Estimated by a model fitted to DFT

At the estimated HSE06 level, the (Ni_i–Ni_i) defect complex in zinc-blende Si0.5Ge0.5 (chemically ordered alloy) shows a complex binding energy for Fermi level at the conduction band minimum (positive if bound) of 0.22 eV.

According to ML-estimated HSE06, Mg on La's site next to W on La's site in rhombohedral LaAlO3 (R-3c) has a complex binding energy for (Mg_La–W_La)′′′ formed from Mg_La′ + W_La′′ (positive if bound) of -0.01 eV.

At the surrogate HSE06 level, the (F_O–Hf_Ga) defect complex in monoclinic InGaZnO4 (P2/m) (chemically ordered alloy) shows a complex binding energy for (F_O–Hf_Ga)^{••} formed from F_O^{•} + Hf_Ga^{•} (positive if bound) of -0.3 eV.

According to ML-estimated HSE06, Pd on Si's site next to interstitial F in 3C-SiC (F-43m) has a complex binding energy for Fermi level in the middle of the gap (positive if bound) of 0.74 eV.

At the ML-estimated HSE06 level, the (Na_In–v_As) defect complex in CuAu-I ordered In0.5Ga0.5As (chemically ordered alloy) shows a complex binding energy for Fermi level at the valence band maximum (positive if bound) of 1.14 eV.

At the estimated HSE06 level, the (Te_Si–Na_i) defect complex in diamond cubic Si shows a complex binding energy for neutral pair from neutral constituents (positive if bound) of 0.41 eV.

According to ML-estimated HSE06, interstitial Na next to interstitial O in alpha-quartz SiO2 (P3221) has a complex binding energy for (Na_i–O_i)^{•} formed from Na_i^{•} + O_i^{×} (positive if bound) of 0.22 eV.

According to ML-predicted HSE06, C on N's site next to interstitial O in wurtzite AlN (P63mc) has a complex binding energy for (C_N–O_i)^{••••} formed from C_N^{•••} + O_i^{•} (positive if bound) of 3.66 eV.

At the estimated HSE06 level, the (Ba_Be–N_i) defect complex in bromellite (BeO) shows a complex binding energy for Fermi level at the valence band maximum (positive if bound) of -0.64 eV.

At the ML-HSE06 level, the (Si_Ga–Sr_Ga) defect complex in β-Ga2O3 (C2/m) shows a complex binding energy for (Si_Ga–Sr_Ga)^{×} formed from Si_Ga^{•} + Sr_Ga′ (positive if bound) of 0.56 eV.

At the ML-predicted HSE06 level, Lu on Al's site next to interstitial O in α-Al2O3 (R-3c) shows a complex binding energy for Fermi level at the valence band maximum (positive if bound) of 0.37 eV.

At the estimated HSE06 level, Hf on Ge's site next to interstitial vanadium (V, which isn't a vacancy) in rutile GeO2 (P42/mnm) shows a complex binding energy for Fermi level at the valence band maximum (positive if bound) of 0.26 eV.

At the estimated HSE06 level, the (C_Sr–Cl_i) defect complex in antiferrodistortive SrTiO3 shows a complex binding energy for (C_Sr–Cl_i)^{••••} formed from C_Sr^{•••} + Cl_i^{•} (positive if bound) of 0.85 eV.

According to ML-estimated HSE06, the (W_Hf–Cu_i) defect complex in monoclinic HfO2 has a complex binding energy for (W_Hf–Cu_i)′′ formed from W_Hf′ + Cu_i′ (positive if bound) of 0.69 eV.

According to ML-HSE06, the (N_S–Sn_Mo) defect complex in 2H-MoS2 (P63/mmc) has a complex binding energy for neutral pair from neutral constituents (positive if bound) of 0.24 eV.

At the estimated HSE06 level, Hf on Zr's site next to Sc on Si's site in ZrSiO4 (I41/amd) shows a complex binding energy for (Hf_Zr–Sc_Si)′′ formed from Hf_Zr′ + Sc_Si′ (positive if bound) of -0.11 eV.

At the ML-predicted HSE06 level, the (v_Ga–Na_i) defect complex in zinc-blende GaAs (F-43m) shows a complex binding energy for Fermi level at the valence band maximum (positive if bound) of 0.37 eV.

At the surrogate HSE06 level, the (Ca_Zn–Y_Zn) defect complex in wurtzite ZnO (P63mc) shows a complex binding energy for neutral pair from neutral constituents (positive if bound) of 0.01 eV.

According to ML-HSE06, the (C_N–Si_B) defect complex in hexagonal BN has a complex binding energy for neutral pair from neutral constituents (positive if bound) of 2.96 eV.

At the ML-HSE06 level, P on W's site next to Sr on W's site in 2H-WS2 (P63/mmc) shows a complex binding energy for (P_W–Sr_W)′′ formed from P_W′ + Sr_W′ (positive if bound) of 0.52 eV.

According to ML-estimated HSE06, Mg on Ga's site next to a vacancy of P in zinc-blende GaP (F-43m) has a complex binding energy for (Mg_Ga–v_P)′′ formed from Mg_Ga′ + v_P′ (positive if bound) of 0.18 eV.

According to ML-estimated HSE06, the (Ba_Zr–Sn_Zr) defect complex in monoclinic ZrO2 (P21/c) has a complex binding energy for (Ba_Zr–Sn_Zr)′′ formed from Ba_Zr′′ + Sn_Zr^{×} (positive if bound) of 0.38 eV.

At the estimated HSE06 level, the (Sn_In–Ta_In) defect complex in bixbyite In2O3 (Ia-3) shows a complex binding energy for (Sn_In–Ta_In)^{•••} formed from Sn_In^{•} + Ta_In^{••} (positive if bound) of -0.63 eV.

According to ML-HSE06, Hf on Si's site next to a vacancy of Si in β-Si3N4 (P63/m) has a complex binding energy for (Hf_Si–v_Si)′′′′ formed from Hf_Si^{×} + v_Si′′′′ (positive if bound) of 1.41 eV.